Estimates, from a fitted model

Columns: ML-estimated bulk modulus K [GPa]; ML-estimated highest zone-center phonon frequency [cm^-1]; ML-estimated volume per atom [Å³]
Y-Al compound Y5Al24 = 77 364 19.3
Cu-Ni compound Cu0.05Ni0.95 = 185 301 10.9
zinc chromium oxide ZnCrO2 = 142 625 11.0
potassium scandium fluoride K3ScF6 = 35.7 506 17.2
rubidium iron arsenide RbFeAs = 28.3 289 26
rhenium carbide Re3C [P-6m2, No. 187] = 396 381 12.2
cerium indium oxide CeInO3 = 155 583 14.0
Na(CoSb3)4 = 90 262 22